Output of a DFT surrogate.

compound; symmetry; case; theory; remark; result
triclinic Sc48CrIr15; #1; -; ML-DFT-LDA; -; bulk modulus 96 GPa
LaAlO3/LaAl0.75Sc0.25O3 on LaGaO3(001); -; -; an ML model of a dielectric-dependent hybrid + SOC; this method failed a lab check; conduction band lineup (LaAl0.75Sc0.25O3 measured from LaAlO3) 0.5 eV
RhSi(100) (P213) on PdSe(110) (P42/mbc); -; -; ML-r2SCAN+rVV10; this method failed a lab check; work of separation per unit area 1.6 J/m^2
cubic In7AlAs8; #216; H_i; ML-DD-RSH-CAM; further charges may be stable; (+1/0) charge transition level above the VBM 0.7 eV
hexagonal La4S7; #187; -; ML-HSE06 + SOC; -; electron effective mass m* 0.5 mₑ
tetragonal IrCuAg; #129; -; ML-DFT (r2SCAN); -; bulk modulus 176 GPa
Mg; I-43m; dilute Pt solute; ML-DFT (r2SCAN); -; heat of solution ΔH_sol from the pure element -1.8 eV
AlAs0.4375P0.5625/InAs0.75P0.25 on GaAs(110); -; -; ML-HSE06 + SOC; this method failed a lab check; valence band lineup (AlAs0.4375P0.5625 measured from InAs0.75P0.25) -1.0 eV